Estimates for ideal, clean interfaces

Li(110)/TiSi(110)
functional: estimated r2SCAN+rVV10
remark: this method has passed no lab check, and failed one on pairs that react
work of separation: 1.79 J/m²

film of orthorhombic Cr₃C₂(001) on cubic SrS(100)
functional: estimated r2SCAN+rVV10
remark: this method failed a lab check: work of separation
work of separation: 1.27 J/m²

film of cubic LaNi₂(110) on δ-Ni₂Si(001)
functional: estimated r2SCAN+rVV10
work of separation: 3.89 J/m²

film of tetragonal Zr₃Te(100) on tetragonal Cu₂HgGeS₄(001)
functional: estimated r2SCAN+rVV10
remark: this method failed a lab check: work of separation
work of separation: 2.67 J/m²

film of tetragonal NiSi₃P₄(101) on hexagonal AgCoO₂(0001)
functional: estimated r2SCAN+rVV10
work of separation: 2.29 J/m²

film of cubic YH₂(111) on cubic Cs₂GeF₆(111)
functional: estimated r2SCAN+rVV10
remark: this method failed a lab check: work of separation
work of separation: 0.21 J/m²

film of PbFCl-type NdSF(001) on orthorhombic CaZrO₃(010)
functional: estimated r2SCAN+rVV10
work of separation: 1.33 J/m²

film of cubic Pd₃Sn(110) on orthorhombic HfGeTe₄(010)
functional: estimated r2SCAN+rVV10
remark: this method failed a lab check: work of separation
work of separation: 1.51 J/m²

film of orthorhombic ScSi(010) on hexagonal Nb₃S₄(101̄0)
functional: estimated r2SCAN+rVV10
work of separation: 1.61 J/m²

film of tetragonal Nb₄N₅(001) on cubic BAs(100)
functional: estimated r2SCAN+rVV10
remark: this method failed a lab check: work of separation
work of separation: 2.4 J/m²

film of orthorhombic SrSn(010) on hexagonal Pd₂Ge(101̄0)
functional: estimated r2SCAN+rVV10
work of separation: 1.61 J/m²

film of trigonal TiTe₂(0001) on orthorhombic ZrGe₂(010)
functional: estimated r2SCAN+rVV10
work of separation: 1.18 J/m²